# Surrogate-model predictions for real and hypothetical materials

Task: estimate the ML-r²SCAN result for Ce2H2TeS (Pmna).
Answer: magnetisation 0.217 T

Task: estimate the ML-r²SCAN result for HfNiAl5 (Amm2).
Answer: magnetisation 0.024 T